Properties predicted by machine learning for real and hypothetical materials (not simulated directly).

At the ML-r2SCAN+rVV10 with HSE06 band edges level, a film of cubic CdSe(110) on As2Te3(201) shows a barrier height for holes going from the film to the substrate of -0.69 eV.
According to ML-r2SCAN+rVV10 with HSE06 band edges, a film of B6As(10-11) on PtS(100) has a barrier height for holes going from the film to the substrate of -0.86 eV.
At the ML-r2SCAN+rVV10 with HSE06 band edges level, a film of BaBiO3(001) on MnTiO3(01-12) shows a barrier height for holes going from the film to the substrate of 0.73 eV.
According to ML-r2SCAN+rVV10 with HSE06 band edges, a film of ZnSiO3(010) on BeO(11-20) has a barrier height for holes going from the film to the substrate of -0.10 eV.
At the ML-r2SCAN+rVV10 with HSE06 band edges level, P-1 Mg2V2O7(010) on I-42d ZnGeAs2(100) shows a barrier height for holes going from the film to the substrate of -3.84 eV.
At the ML-r2SCAN+rVV10 with HSE06 band edges level, a film of Sb2Te3(0001) on InP(110) shows a barrier height for holes going from the film to the substrate of 0.42 eV.
According to ML-r2SCAN+rVV10 with HSE06 band edges, Fm-3m CaF2(110) on R3c BaB2O4(11-20) has a barrier height for holes going from the film to the substrate of -2.22 eV.
According to ML-r2SCAN+rVV10 with HSE06 band edges, Pm-3m SrZrO3(100) on I-42d AgGaS2(101) has a barrier height for holes going from the film to the substrate of -1.41 eV.
According to ML-r2SCAN+rVV10 with HSE06 band edges, I-42d SiO2(100) on C2/c Bi2Se3O10(110) has a barrier height for holes going from the film to the substrate of -1.34 eV.
According to ML-r2SCAN+rVV10 with HSE06 band edges, a film of CrSBr(001) on Sr2SnS4(100) has a barrier height for holes going from the film to the substrate of -0.77 eV.
At the ML-r2SCAN+rVV10 with HSE06 band edges level, P-4m2 InGaSb2(001) [zincblende (100)] on P63mc CdSe(10-10) shows a barrier height for holes going from the film to the substrate of 1.46 eV.
According to ML-r2SCAN+rVV10 with HSE06 band edges, a film of Ba2ZrS4(001) on Ba3As2O8(01-15) has a barrier height for holes going from the film to the substrate of 2.59 eV.
At the ML-r2SCAN+rVV10 with HSE06 band edges level, a film of hexagonal MoTe2(0001) on NiO(100) shows a barrier height for holes going from the film to the substrate of 0.71 eV.
At the ML-r2SCAN+rVV10 with HSE06 band edges level, a film of Se(10-10) on hexagonal GaN(11-20) shows a barrier height for holes going from the film to the substrate of 0.82 eV.
At the ML-r2SCAN+rVV10 with HSE06 band edges level, a film of tetragonal GeO2(100) on tetragonal BaTiO3(110) shows a barrier height for holes going from the film to the substrate of -0.35 eV.
At the ML-r2SCAN+rVV10 with HSE06 band edges level, a film of CaZrO3(100) on InSb(110) shows a barrier height for holes going from the film to the substrate of -3.58 eV.